Estimates from a network trained on simulations for real and hypothetical materials (not calculations)

## Ce₄TaTi₄NbN₁₀ in Cm, monoclinic
ML-DFT-r2SCAN results
elastic constant (C44): 127.2 GPa